formula	space group	case	functional	remark	result
FeSi2Al3	No. 123	-	ML-DFT-r2SCAN	-	G 68 GPa
ScNiGe3	No. 65	Ge hopping between interstitial positions, path: the easiest	ML-r2SCAN on a learned potential's paths	-	migration energy ΔE_m 0.38 eV
LaYTa7B7Se17	No. 8	-	ML-r2SCAN+rVV10	-	compression modulus 69 GPa
Hf4N (01-12) surface	No. 164	-	an ML model of the study of adsorption in HSE06 (starting from r2SCAN's structures)	-	HSE06-calculated hydrogen adsorption energy ΔE_H -1.37 eV
AlGe7	No. 215	-	ML-DFT-r2SCAN	-	average linear thermal expansion coefficient at 300 K 6.2 ×10⁻⁶ K⁻¹
a-Ge0.96Sc0.04O1.98	-	-	an ML model of a learned potential	-	density (d) 3.15 g/cc
NaSb0.5Ta0.5O3–LaScO3 heterointerface, pseudomorphic on NdScO3(001)	-	-	an ML model of a dielectric-dependent hybrid with spin–orbit coupling	this method failed a lab check	hole barrier from NaTa0.5Sb0.5O3 into LaScO3 -0.41 eV
Pd2TlS3 homobilayer	-	-	ML-r2SCAN+rVV10	this method failed a lab check	separation energy per unit area 0.501 J/m^2
Sc2Ag3	No. 71	-	ML-DFT-r2SCAN	-	compression modulus 88 GPa
PuBr3-type DyCl3 (001) on a monoclinic Y2MoO6 (100) substrate	-	-	ML-r2SCAN+rVV10	this method failed a lab check	work of separation per unit area 0.73 J/m^2
SrZn2S3	No. 6	-	ML-DFT-r2SCAN	-	hole eff. mass 1.02 mₑ
NpNi2Si2 (103) surface	No. 139	-	ML-DFT-r2SCAN	-	r2SCAN E_ad(CO) -1.60 eV
Ca2InSi2Ge6As5	P-6m2	-	ML-DFT-HSE06	-	estimated energy band gap 0.21 eV
ordered Cd0.125Hg0.875As	No. 61	-	ML-r2SCAN+D4	-	G 15.5 GPa
Ba3B6O11F2 (102) surface	No. 4	-	ML-r2SCAN+rVV10	-	surface energy 0.89 J/m^2
Mg2HgTe3	No. 144	interstitial Mg (Mg_i)	ML-r2SCAN with HSE06 band edges	further charges may be stable	(+1/0) charge transition level above the VBM 1.74 eV